Surrogate-model predictions for known or invented materials

Q: What does ML-r2SCAN give for ZrTa63N64 in Fm-3m, #225?
A: The formation energy per atom is -1.0 eV per atom.

Q: What does an ML model of a dielectric-dependent hybrid + SOC give for NaTa0.25Sb0.75O3/BaTiO3 on KTaO3(001) (remark: this method failed a lab check)?
A: The barrier height for electrons going from NaTa0.25Sb0.75O3 to BaTiO3 is 0.3 eV.

Task: estimate the ML-r2SCAN+rVV10 with HSE06 band edges result for Imma Zn2SnO4(001) [spinel (100)] with a Pm-3m YPt3(111) overlayer (remark: this method failed a lab check).
Answer: barrier height ΦBn 0.1 eV

Q: What does ML-r2SCAN+rVV10 with HSE06 band edges give for C2/c LaNbO4(110) deposited on Ibam SiSe2(100)?
A: The barrier height for holes going from LaNbO4 to SiSe2 is 0.2 eV.